Estimates, from a fitted model

For each compound: ML-estimated fundamental gap [eV]; ML-estimated compression modulus [GPa]; ML-estimated volume per atom [Å³ per atom]
Mg0.7Ca0.3SO4, 8.1 57 12.12
RbNdGa4Se8, 2.5 32 26.9
Ca2ZrTe4, 0.70 36 32.1
GdCu4B3O10, 2.5 100 10.69
LiIn5S8, 2.2 65 22.0
Rb4CdP2, 1.4 17 39.9
Zn2GaCuSe4, 1.8 66 22.2
Cs5Ca2CdSiP5, 1.6 24 32.2